Values estimated by a neural network for possibly hypothetical materials.

[ML-r²SCAN] Hf3Rh5/BAs (001) contact: specific interfacial energy = 1.00 J/m^2
[ML-r²SCAN+rVV10 with HSE06 band edges] Amm2 BaTiO3(010) on Pnma YAlO3(110), fit 2: VBM of the film relative to the substrate = 0.23 eV
[ML-r²SCAN+rVV10 with HSE06 band edges] R-3c Ga2O3 (01-12) on an I4mm Pb2ZrTiO6 (110) [perovskite (100)] substrate: VBM of the film relative to the substrate = -1.18 eV
[ML-r²SCAN and HSE06] cubic GaMo4Se8: static relative permittivity = 12.0
[ML-r²SCAN] BaTiGeO5 in C2/c, monoclinic: isotope-pure κ_ph at T = 300 K, averaged over directions (BTE, r2SCAN) = 3.5 W/m-K
[ML-r²SCAN+rVV10] I4/mmm In(101) on Fm-3m LaN(100), fit 2 (remark: this method failed a lab check): work of interfacial separation = 1.09 J/m^2
[ML-r²SCAN] Mg4NiNbN6 in C2, monoclinic: shear modulus μ = 116 GPa
[ML-r²SCAN+rVV10] NaLaIn2I6 in R3: effective mass (holes) = 1.96 m_e
[ML-HSE06] Cs9Rb3Y8Sc4Te24 in P4/mmm, tetragonal: predicted band gap = 1.47 eV
[ML-PBEsol] LuCoGe2 in Pnma, orthorhombic: E_form = -0.64 eV/atom
[ML-r²SCAN+rVV10 with HSE06 band edges] Cd3Ti2O7 in Cmc2_1, orthorhombic, point defect C_O, in the growth that favours it most (remark: further charges may be stable): midgap formation energy = 2.69 eV
[ML-HSE06] AlInF6 in Pmn2_1, orthorhombic: predicted band gap = 7.05 eV
[ML-r²SCAN] Li2ThPd5 in I4/mmm: predicted band gap = 0.00 eV
[ML-r²SCAN+rVV10] CaMgTeAs2 in Cmc2_1, orthorhombic: predicted band gap = 0.63 eV
[ML-PBEsol] WCo2Ir in Cmcm: E_form = -0.21 eV/atom
[ML-r²SCAN+rVV10] Cmcm AgCuS (110)/Pm-3m YbPd (111) (remark: this method failed a lab check): work of interfacial separation = 2.19 J/m^2
[an ML model of a dielectric-dependent hybrid + spin-orbit coupling] PbZrO3/PbSnO3 heterostructure on Ba0.5Ca0.5Zr0.25Hf0.75O3(001) (remark: this method failed a lab check): VBM of the first layer relative to the second layer = 0.33 eV
[ML-r²SCAN+rVV10] Al2S3 in R32, (10-14) surface, from the bulk band edges: IP = 6.49 eV
[ML-r²SCAN] YNiCuGe2 in I-4m2, tetragonal: electrical resistivity at 300 K = 13.7 micro-ohm cm
[ML-r²SCAN] In in Cu at 850 K: GB segregation free energy = -0.54 eV
[ML-r²SCAN+rVV10] MgIr2Si2 in I4/mmm, tetragonal, (103) surface plane: work function Φ = 4.71 eV
[ML-r²SCAN+rVV10] AlOCl in Pmmn, orthorhombic: predicted band gap = 6.56 eV
[ML-r²SCAN+rVV10 with HSE06 band edges] Mo(110) on Pb-ended PbTiO3(100) (tetragonal perovskite structure): n-SBH = 0.69 eV
[ML-r²SCAN+rVV10 with HSE06 band edges] F-43m InP (111)A on a R-3m Bi2GeTe4 (0001) substrate, lattice match 2: VBM of the film relative to the substrate = 0.41 eV